sodium tetrahydroxozincate (P2_1/c, monoclinic) by ML-r2SCAN => estimated energy band gap 3.9 eV
K2Mg(SeO4)2·2H2O (P-1, triclinic) by ML-r2SCAN => estimated energy band gap 4.7 eV
K3Rb2BaPO6 (R3m) by ML-r2SCAN => estimated energy band gap 2.3 eV
TmCrGa5Ru3Pt (Imm2, orthorhombic) by ML-r2SCAN (remark: 4f levels left out) => estimated energy band gap 0.0 eV